Rough figures, taken from calculations and perturbed at random

Sc on Mg's site next to Ti on Mg's site in MgO [Fm-3m] was studied in approximate HSE, where its (+2/+1) CTL above the VBM equals 4.33 eV.
Within approximate HSE, Si(C)-Be(C) in cubic C [Fd-3m, cubic] is found to have a (0/−1) CTL above the VBM of 3.56 eV.
Within approximate HSE, W(Hf)-Sn(Hf) in monoclinic HfO2 [P21/c, monoclinic] is found to have a (+2/+1) CTL above the VBM of 2.85 eV.
C(O)-C(O) in alpha-Al2O3 [R-3c, rhombohedral] was studied in approximate HSE (remark: a level of C_O–C_O may be missing), where its (+2/+1) CTL above the VBM equals 4.07 eV.